{"compound": "F-43m CdS(110) on R-3m Ba3V2O8(01-12)", "method": "ML-r2SCAN+rVV10 with HSE06 band edges", "E_c(film) - E_c(substrate) [eV]": -1.50}
{"compound": "Ni₃Co₄Fe", "space_group": "R3̄m", "method": "ML-r2SCAN", "root mean square (RMS) electron velocity on the Fermi surface [×10⁵ m/s]": 4.46}
{"compound": "Cs2SiAs2", "space_group": "Ibam", "system": "at 300 K", "method": "ML-r2SCAN+rVV10", "volumetric heat capacity at constant volume [MJ/(m³ K)]": 1.11}
{"compound": "C₁₅H₁₅F₃O", "space_group": "P2₁", "method": "ML-r2SCAN+rVV10", "ΔH_f (incl. SOC) [eV/atom]": -0.29}
{"compound": "Ag₆NiFe₇", "space_group": "P1̄", "method": "ML-r2SCAN", "v_t [km/s]": 2.05}
{"compound": "MgGeP₂(001) [I4̄2d]/SrF₂(111) [Fm3̄m] interface", "method": "ML-r2SCAN+rVV10 with HSE06 band edges", "E_c(film) - E_c(substrate) [eV]": -1.81}
{"compound": "Tm₂OSe₂", "space_group": "P2₁/c", "method": "ML-r2SCAN", "remark": "4f levels left out", "predicted band gap volume deformation potential [eV]": 1.66}
{"compound": "K₂Cs₄SbAs", "space_group": "P6̄m2", "method": "ML-r2SCAN+rVV10", "electron effective mass in the ab plane [m0]": 0.220}